Crystal	Space group	System	Method	Remark	Result
1L HfSe2 on a NbS2 electrode	-	-	ML-r²SCAN+rVV10 with HSE06 band edges	this method failed a lab check	n-type Schottky barrier height 1.19 eV
amorphous 55.2TeO2–22.1SnO2–10.5Ga2O3–12.2ZnO (mol%)	-	-	ML-r²SCAN+rVV10	a learned potential made the glass	tensile modulus 64 GPa
InCu2CoLa6	R3	-	ML-r2SCAN meta-GGA	-	shear modulus G 11.5 GPa
amorphous Co57W20Al17Si6	-	-	ML-r2SCAN meta-GGA	a learned potential made the glass	formation energy 0.02 eV atom⁻¹
MnK2B14H20	P2_1	-	ML-r2SCAN meta-GGA	-	electronic contribution to the dielectric constant from r2SCAN 2.74
Cu3PtNb12	Fm-3	(100)-oriented surface	ML-r2SCAN meta-GGA	-	specific surface energy 2.43 J m-2
PbLiRbO2	P1	-	ML-r²SCAN+rVV10	-	predicted bandgap energy 2.64 eV
Sr6Ni5O15	C2	-	ML-r²SCAN+U	-	me* 8.5 m0
SnRh6Mo	P4/mmm	(103)-oriented surface	ML-r2SCAN meta-GGA	-	specific surface energy 2.21 J m-2
BaCaMgAsP	Cmc21	-	ML-r²SCAN and r²SCAN+rVV10	-	static relative permittivity 15.5
Hf7ScSi8Te48Ir8	Pmn2_1	-	ML-PBEsol + SOC	-	room-temperature resistivity 138 μΩ-cm
t-HfO2 (001)/tetragonal TeO2 (101) heterojunction	-	-	ML-r²SCAN+rVV10 with HSE06 band edges	-	valence-band offset (HfO2 minus TeO2) -1.04 eV